Learned estimates of DFT results for possibly hypothetical materials:

- Na3BaGe3 (P63/m): ML-r2SCAN meta-GGA heat of formation -0.3 eV atom⁻¹